Estimated by a model fitted to DFT

We ran surrogate r2SCAN+rVV10 on Pm-3m LiTl(100) on I-42m Cu2ZnGeSe4(101) (remark: this method failed a lab check: work of separation) and found that its work per unit area to separate the interface into two free surfaces is 1.9 J m-2.

We ran surrogate r2SCAN+rVV10 on a hexagonal NbN(10-11)/YMg(100) stack and found that its work per unit area to separate the interface into two free surfaces is 3.2 J m-2.

When P6/mmm TaB2(10-11) on Pna21 BeSiN2(100) is calculated with surrogate r2SCAN+rVV10 (remark: this method failed a lab check: work of separation), the work per unit area to separate the interface into two free surfaces is 2.2 J m-2.

We ran surrogate r2SCAN+rVV10 on a SrF2(110)/cubic SrZrO3(110) stack and found that its work per unit area to separate the interface into two free surfaces is 1 J m-2.

We ran surrogate r2SCAN+rVV10 on a Nb3Ge(110)/ScAlO3(100) stack (remark: this method failed a lab check: work of separation) and found that its work per unit area to separate the interface into two free surfaces is 2.3 J m-2.

We ran surrogate r2SCAN+rVV10 on I4/mmm Pt2Si(100) on P63/mmc Tm(10-11) and found that its work per unit area to separate the interface into two free surfaces is 4.3 J m-2.

When a Ti6Ge5(011)/Nd(0001) stack is calculated with surrogate r2SCAN+rVV10, the work per unit area to separate the interface into two free surfaces is 2.4 J m-2.

We ran surrogate r2SCAN+rVV10 on a film of Al(001) on LaInO3(100) (remark: this method failed a lab check: a work of adhesion's change between two substrates) and found that its reversible work per unit area to separate the interface into two free surfaces is 1.9 J m-2.

We ran surrogate r2SCAN+rVV10 on Fm-3m Pt(111) on P63/mmc Os(10-10) and found that its work per unit area to separate the interface into two free surfaces is 5.2 J m-2.

When a PdSi(101)/t-HfO2(101) stack is calculated with surrogate r2SCAN+rVV10 (remark: this method failed a lab check: work of separation), the work per unit area to separate the interface into two free surfaces is 0.9 J m-2.

When an YZn(110)/SrZnF4(101) stack is calculated with surrogate r2SCAN+rVV10 (remark: this method failed a lab check: work of separation), the work per unit area to separate the interface into two free surfaces is 2.3 J m-2.

When a Co2MnGe(100)/TiAl(110) stack is calculated with surrogate r2SCAN+rVV10, the work per unit area to separate the interface into two free surfaces is 5.3 J m-2.

When a Zr(0001)/VN(100) stack is calculated with surrogate r2SCAN+rVV10, the work per unit area to separate the interface into two free surfaces is 3.6 J m-2.

When P-3m1 NiTe2(0001) on P-3m1 Er2O2Se(0001) is calculated with surrogate r2SCAN+rVV10 (remark: this method failed a lab check: work of separation), the work per unit area to separate the interface into two free surfaces is 0.5 J m-2.

We ran surrogate r2SCAN+rVV10 on a WO3(001)/SrTiO3(100) stack and found that its work per unit area to separate the interface into two free surfaces is 0.5 J m-2.

When I41md NbP(103) on P63mc GaN(10-10) is calculated with surrogate r2SCAN+rVV10 (remark: this method failed a lab check: work of separation), the work per unit area to separate the interface into two free surfaces is 1.8 J m-2.

When a Ti(10-11)/ZrSi(001) stack is calculated with surrogate r2SCAN+rVV10, the work per unit area to separate the interface into two free surfaces is 3.7 J m-2.

When a TaNi2(110)/Ca4P2O(001) stack is calculated with surrogate r2SCAN+rVV10 (remark: this method failed a lab check: work of separation), the work per unit area to separate the interface into two free surfaces is 1.7 J m-2.

When a Fe(110)/Bi2Ir2O7(111) stack is calculated with surrogate r2SCAN+rVV10, the work per unit area to separate the interface into two free surfaces is 3.1 J m-2.

We ran surrogate r2SCAN+rVV10 on a ScB2(10-11)/Nb3Se4(10-10) stack and found that its work per unit area to separate the interface into two free surfaces is 1.7 J m-2.

We ran surrogate r2SCAN+rVV10 on a Nb3Te(111)/YOF(01-12) stack (remark: this method failed a lab check: work of separation) and found that its work per unit area to separate the interface into two free surfaces is 1.6 J m-2.

When C2/c ZrMo2O8(20-1) on Fddd BaAu2P4(011) is calculated with surrogate r2SCAN+rVV10, the work per unit area to separate the interface into two free surfaces is 0.8 J m-2.

We ran surrogate r2SCAN+rVV10 on P6/mmm YB2(11-20) on Pm-3m TmAu(110) and found that its work per unit area to separate the interface into two free surfaces is 2.4 J m-2.

When a CuAl(11-2)/SnTe(110) stack is calculated with surrogate r2SCAN+rVV10 (remark: this method failed a lab check: work of separation), the work per unit area to separate the interface into two free surfaces is 1.1 J m-2.